# Predictions of a model fitted to DFT (not calculations)

Calculations on ZrTiSb<sub>2</sub>Bi<sub>2</sub> (Imm2, orthorhombic) with ML-r2SCAN meta-GGA yield a Young's modulus of 109 GPa.
Calculations on Ti<sub>2</sub>SiC MAX phase with ML-r2SCAN meta-GGA yield an interband ε2 (0.75 eV) of 20.8.
With ML-r2SCAN meta-GGA, we obtain for Sc₂AuN (Cmcm, #63) an interband ε2 (1 eV) of 18.7.
With ML-r2SCAN meta-GGA, we obtain for V<sub>5</sub>CoSi<sub>2</sub> (P-4m2, tetragonal) a highest plasma frequency of 2.81 eV.
Calculations on Y3MgO (Cm) with ML-r2SCAN meta-GGA yield an absorption of a small sphere in water (700 to 1350 nm) of 6.61 μm²/μm³.
With ML-r2SCAN+rVV10, we obtain for IrVSe<sub>6</sub> (P-1, triclinic) a volume of 21.8 Å³/atom.
With ML-r2SCAN+U shifted to the HSE06 gap, we obtain for LiBiO2 (Iba2) a refractive index at 589 nm (along c) of 2.30.
Calculations on Sc4SbO4I (P3m1) with ML-r2SCAN meta-GGA yield a predicted least direct gap of 1.09 eV.
With ML-r2SCAN and PBEsol+U, we obtain for Sr<sub>3</sub>Mo<sub>2</sub>O<sub>9</sub> (P-43n, cubic) an ionic permittivity of 13.7.
With ML-r2SCAN meta-GGA, we obtain for Ni5Te4 (I4/m) a vibrational free energy (298 K) of -34 meV/atom.
With ML-r2SCAN, against HSE06's band edges, we obtain for substitutional Sb on the Zr site (Sb<sub>Zr</sub>) in Zr<sub>3</sub>O<sub>3</sub>N<sub>2</sub> (Cmcm, orthorhombic) a defect's deepest level, from the nearer band edge of 1.49 eV.
With ML-r2SCAN shifted to the HSE06 gap + SOC, we obtain for orthorhombic LuLaO<sub>3</sub> a refractive index at long wavelengths of 2.01.